{"compound": "cubic Ru2CrSi", "space_group": "P-43m", "system": "neutral vacant ruthenium site (Va_Ru), ruthenium chemical potential at its upper limit", "method": "ML-r²SCAN", "energy of formation [eV]": 1.90}